Estimates, from a fitted model

# ML-estimated direct band gap [eV]; ML-estimated indentation hardness [GPa]; ML-estimated melting temperature [K]; ML-estimated bulk modulus [gigapascals]; ML-estimated modulus of rigidity [GPa]
W0.95Mo0.05S2: 1.9 6.9 1656 57 42.3
In2HgO4: 2.2 5.7 1652 155 43.0
Ce1.31Bi0.69S3: 1.2 2.53 1714 61 30.6
Sr0.9Mn0.1TeO4 (Pbcn): 3.6 3.80 1542 83 35.0
CsCdAsS4: 3.2 1.30 900 18.9 9.7
(CH3PH3)3Bi2I9: 2.1 1.14 524 11.6 6.0
Li4Cd2SnBr8Cl2: 4.0 0.73 657 21.5 9.3
CaPbSe3: 1.3 1.26 1090 42.8 18.2